Estimates, from a fitted model

Columns: ML-estimated enthalpy of formation [eV/at.]; ML-estimated melting point [kelvins]; ML-estimated atomic volume Ω [Å³]
Al₂GeO₅, -2.93, 1983, 10.66
SbI₃F₆, -1.56, 440, 23.5
scandium iodide, -1.40, 1009, 38.3
HgTl₄K₂I₈, -0.82, 600, 39.8
TaN0.648Br0.162O0.13, -1.18, 2396, 13.56
LiTlTe, -0.64, 815, 27.5
Sr(HS)2, -1.10, 812, 20.2
Li9HoSb4, -0.77, 1384, 19.62
CdH₃Rb (space group Pnma, no. 62), -0.13, 566, 17.81
P3O2F5, -2.26, 279, 16.90
MgNiSn2, -0.28, 986, 19.71
Nb₀.₉₉Ta₀.₀₁B₁.₉₉, -0.75, 3326, 8.97
CrV₂C, -0.31, 2047, 11.01
Pt₃K₅, -0.10, 916, 32.1
aluminum monosulfide (space group P6₃/mmc, no. 194), -1.24, 1371, 21.1
GdSbO₄, -2.66, 2047, 13.14
PrDySO2, -3.60, 2317, 17.70
BiFe₂, 0.19, 1146, 16.56
VMn₃, -0.17, 1568, 12.49
Ni₁.₄P₁.₆O₄, -1.91, 1288, 11.57
Gd₅As₃ (space group P6₃/mcm, no. 193), -1.31, 2117, 25.7
Ga₂Yb₃, -0.51, 1090, 27.1
OTm, -3.13, 2791, 13.49
OsCdY₂S₆, -1.37, 1538, 21.2
ScInH6, -0.07, 671, 9.70
Ba5Ga3F19, -3.70, 1157, 14.80
Be₂SeO₅, -1.95, 1130, 11.48
I₂Te, -0.09, 544, 40.2
neodymium dioxide, -3.24, 2361, 13.93
KO₂ClF₂, -1.07, 381, 16.98
Sr3N2, -0.70, 1527, 22.8
TbNaCs₂Cl₆, -2.50, 1085, 31.1